# Estimates from a network trained on simulations for real and hypothetical materials (not calculations)

CuCrGe2O6 (P21/c); ML-r2SCAN+rVV10 shifted to the HSE06 gap; ideal PCE at 0.5 μm absorber thickness (direct transitions only): 11.9 %
NiZnBa2O5 (#189); ML-r2SCAN+U shifted to the HSE06 gap; ideal PCE at 0.5 μm absorber thickness (direct transitions only): 5.8 %
Ge12H14N2O3 (#2); ML-r2SCAN+rVV10 shifted to the HSE06 gap; ideal PCE at 0.5 μm absorber thickness (direct transitions only): 7.0 %
Cs3InSb2 (Ibam); ML-r2SCAN shifted to the HSE06 gap + spin-orbit coupling; ideal PCE at 0.5 μm absorber thickness (direct transitions only): 23.4 %
SrNbCo2F11 (P-1); ML-r2SCAN+U shifted to the HSE06 gap; ideal PCE at 0.5 μm absorber thickness (direct transitions only): 0.1 %
MnCuNaSe2 (#156); ML-r2SCAN shifted to the HSE06 gap; ideal PCE at 0.5 μm absorber thickness (direct transitions only): 23.7 %
C6H6CdN10O2S (#2); ML-r2SCAN+rVV10 shifted to the HSE06 gap; ideal PCE at 0.5 μm absorber thickness (direct transitions only): 0.2 %
ZnGeF4 (#9); ML-r2SCAN shifted to the HSE06 gap; ideal PCE at 0.5 μm absorber thickness (direct transitions only): 0.0 %
LaTi(PO4)2 (C2); ML-r2SCAN+U shifted to the HSE06 gap; ideal PCE at 0.5 μm absorber thickness (direct transitions only): 0.3 %
TlNa2N (#11); ML-r2SCAN+rVV10 shifted to the HSE06 gap; ideal PCE at 0.5 μm absorber thickness (direct transitions only): 18.3 %
LiK2AlF6 (Fm-3m); ML-r2SCAN shifted to the HSE06 gap; ideal PCE at 0.5 μm absorber thickness (direct transitions only): 0.0 %
Pb2Bi2Ag4CdRb2Cl18 (#146); ML-r2SCAN+rVV10 shifted to the HSE06 gap; ideal PCE at 0.5 μm absorber thickness (direct transitions only): 0.3 %
Bi2MgCa2 (#36); ML-r2SCAN+rVV10 shifted to the HSE06 gap; ideal PCE at 0.5 μm absorber thickness (direct transitions only): 15.1 %
Ba4C7 (#14); ML-r2SCAN shifted to the HSE06 gap; ideal PCE at 0.5 μm absorber thickness (direct transitions only): 15.5 %
C24H44Ni2O10 (#2); ML-r2SCAN+rVV10 shifted to the HSE06 gap; ideal PCE at 0.5 μm absorber thickness (direct transitions only): 0.1 %
C6H4ClN3O4 (#4); ML-r2SCAN+rVV10 shifted to the HSE06 gap; ideal PCE at 0.5 μm absorber thickness (direct transitions only): 2.9 %
Na9Ag3GeSe7S3 (C2/c); ML-r2SCAN+rVV10 shifted to the HSE06 gap; ideal PCE at 0.5 μm absorber thickness (direct transitions only): 23.7 %
AlCsO2 (#165); ML-r2SCAN shifted to the HSE06 gap; ideal PCE at 0.5 μm absorber thickness (direct transitions only): 0.0 %
Na2GeS3 (Cmc21); ML-r2SCAN shifted to the HSE06 gap; ideal PCE at 0.5 μm absorber thickness (direct transitions only): 0.5 %
Rb2Se2 (Pbam); ML-r2SCAN+rVV10 shifted to the HSE06 gap; ideal PCE at 0.5 μm absorber thickness (direct transitions only): 9.6 %
ZnBi2F8 (#12); ML-r2SCAN+U shifted to the HSE06 gap; ideal PCE at 0.5 μm absorber thickness (direct transitions only): 0.0 %
C7H7ClO4 (Ibam); ML-r2SCAN+rVV10 shifted to the HSE06 gap; ideal PCE at 0.5 μm absorber thickness (direct transitions only): 0.0 %
NbLi2Na3P2O10 (#62); ML-r2SCAN shifted to the HSE06 gap; ideal PCE at 0.5 μm absorber thickness (direct transitions only): 0.1 %
Sr4B6O12S (#217); ML-r2SCAN shifted to the HSE06 gap; ideal PCE at 0.5 μm absorber thickness (direct transitions only): 0.0 %